Values estimated by a neural network (not calculations):

crystal; symmetry; case; functional; remark; result
NdAlS₃; R3̄c; calculated at 300 K; ML-r2SCAN meta-GGA; -; lattice contribution to thermal conductivity in the isotopically pure limit 2.32 W m-1 K-1
Hf3ZrAl2RuPt9; P4/mmm; -; ML-r2SCAN meta-GGA; -; plasma energy 3.58 eV
amorphous Ni62Ir28Si10 oxide; -; -; ML-r2SCAN+rVV10; a learned potential made the glass; density (d) 6.96 g/cm^3
ZrMo₂C₃; R3̄m; -; ML-r2SCAN meta-GGA; -; estimated bandgap 0.00 eV
In₀.₈₁₂₅Al₀.₁₈₇₅As₀.₅₆₂₅P₀.₄₃₇₅/AlAsP (18.75% P) on a (001) GaAs substrate; -; -; ML-HSE06 with spin–orbit coupling; this method failed a lab check; conduction-band offset (AlAs₀.₈₁₂₅P₀.₁₈₇₅ minus In₀.₈₁₂₅Al₀.₁₈₇₅As₀.₅₆₂₅P₀.₄₃₇₅) 0.19 eV
Sc₄As₂TeS; P2/m; -; ML-r2SCAN meta-GGA; -; bulk elastic modulus 87 GPa
tetragonal InGaSb₂ (112) [zincblende (110)] covered by monoclinic HfS₃ (001); -; -; ML-r2SCAN+rVV10; this method failed a lab check; work of separation 0.23 J/m^2
Ca₃As₂; Pnma; -; ML-r2SCAN and r2SCAN+rVV10; -; ε_∞ 7.80
Ta₀.₄₃Ga₀.₀₃As₀.₄₂Sb₀.₁₂ glass; -; -; ML-r2SCAN with HSE06's shift; "a learned potential made the glass; this method failed a lab check"; estimated Tauc gap 2.02 eV
SrAgF3; Pnma; (001) surface, from the bulk band edges; ML-r2SCAN meta-GGA; -; E_vac − E_VBM 5.77 eV
MgBi3TeRhAu; R-3m; (10-17) surface; ML-RPBE; -; surface energy γ 0.27 J/m^2
Rh₇In; Fm3̄m; (110)-oriented surface; ML-r2SCAN meta-GGA; -; workfunction 4.56 eV
YBi12Os3Ru; Im-3; -; ML-r2SCAN meta-GGA; -; average linear thermal expansivity at T = 300 K 9.7 10⁻⁶/K
orthorhombic CaBr₂ (110) on top of orthorhombic ScAlO₃ (100); -; -; ML-r2SCAN+rVV10 with HSE06 band edges; -; valence-band offset (CaBr₂ minus ScAlO₃) 0.92 eV
Zn7Si2Sn2MoN12; P-1; (100) surface; ML-RPBE; -; ΔE_OH* (RPBE) 0.39 eV
CdGaAlSiAs₄; P4̄2₁m; -; ML-HSE06 hybrid DFT; -; estimated bandgap 1.51 eV